Estimated by a model fitted to DFT

Im-3m Li(110) on C2/m Ti8Se3(001) by ML-r2SCAN+rVV10 => work of separation per unit area 1.58 J/m²
Ag(111) coating on litharge-structured PbO(001) by ML-r2SCAN+rVV10 (remark: this method failed a lab check: a work of adhesion's change between two substrates) => interface separation energy 0.63 J/m²
Pm-3n Nb3Sn(110) on R-3 MgTiO3(10-14) by ML-r2SCAN+rVV10 (remark: this method failed a lab check: work of separation) => work of separation per unit area 2.16 J/m²
Na2Se(111) on a KO(111) substrate by ML-r2SCAN+rVV10 => work of separation per unit area 0.65 J/m²
Y2C3(110) on a NaInS2(10-14) substrate by ML-r2SCAN+rVV10 (remark: this method failed a lab check: work of separation) => work of separation per unit area 1.84 J/m²
Mo2GaC(0001) on a BiAlO3(11-20) substrate by ML-r2SCAN+rVV10 (remark: this method failed a lab check: work of separation) => work of separation per unit area 3.16 J/m²
LiZnN(110) on a MgSe(100) substrate by ML-r2SCAN+rVV10 => work of separation per unit area 0.77 J/m²
HfN(100) on a Zr2InN(0001) substrate by ML-r2SCAN+rVV10 => work of separation per unit area 2.45 J/m²
TaNi2(110) on a RbTmS2(10-11) substrate by ML-r2SCAN+rVV10 (remark: this method failed a lab check: work of separation) => work of separation per unit area 1.25 J/m²
FeAl3Si2(100) on a CoGa3(001) substrate by ML-r2SCAN+rVV10 => work of separation per unit area 2.73 J/m²
Pt2Si(101) on a CuInS2(101) substrate by ML-r2SCAN+rVV10 (remark: this method failed a lab check: work of separation) => work of separation per unit area 1.38 J/m²
Ag(100) on an YbIn(111) substrate by ML-r2SCAN+rVV10 => work of separation per unit area 2 J/m²